Compound, Space group, Method, Plasma energy [eV]
Fe2Pd6B (iron palladium boride), No. 123, ML-r2SCAN, 3.6